Estimates for ideal, clean interfaces

estimated r2SCAN+rVV10 gives niobium pentoxide (100) (C2/c) covered by ruthenium (10$\bar{1}$1) (P6$_{3}$/mmc) (remark: this method failed a lab check: work of separation) a W$_{sep}$ of 1.8 J/m^2. estimated r2SCAN+rVV10 predicts that Fm-3m ScS(100) on P-4m2 AlGaAs2(100) [zincblende (110)] (remark: this method failed a lab check: work of separation) has a W$_{sep}$ of 0.7 J/m^2. estimated r2SCAN+rVV10 predicts that yttrium antimonide (100) (Fm$\bar{3}$m) covered by dimolybdenum nitride (001) (I4$_{1}$/amd) has a W$_{sep}$ of 2.9 J/m^2. estimated r2SCAN+rVV10 predicts that P-3m1 MgBr2(0001) on C2/c YNbO4(22-1) has a W$_{sep}$ of 0.2 J/m^2. estimated r2SCAN+rVV10 predicts that gold (111) (Fm$\bar{3}$m) covered by molybdenum monocarbide (10$\bar{1}$0) (P$\bar{6}$m2) has a W$_{sep}$ of 2.5 J/m^2. estimated r2SCAN+rVV10 predicts that a film of osmium (0001) on zinc aluminate (001) (spinel structure) (remark: this method failed a lab check: a work of adhesion's change between two substrates) has a W$_{sep}$ of 1.1 J/m^2. estimated r2SCAN+rVV10 predicts that bismuth triiodide (0001) (R$\bar{3}$) covered by rubidium azide (100) (I4/mcm) has a W$_{sep}$ of 0.2 J/m^2. estimated r2SCAN+rVV10 predicts that Co$_{2}$MnGa (100) (Fm$\bar{3}$m) covered by thorium (100) (Fm$\bar{3}$m) has a W$_{sep}$ of 3.8 J/m^2.